Estimated by a model fitted to DFT

Task: estimate the ML-estimated HSE06 result for La on the Hf sublattice immediately neighbouring Se substituting for O in monoclinic HfO2 [P21/c] (remark: shallow levels aren't counted).
Answer: position of the +3/+1 level above the VBM 1.38 eV

Task: estimate the ML-estimated HSE06 result for the first-neighbour pair formed by the Ba_Al substitutional defect and a single Y atom replacing Al in α-Al2O3.
Answer: binding energy (positive if they attract) (Ba_Al(+1) + Y_Al(0) → Ba_Al–Y_Al(+1)) 0.46 eV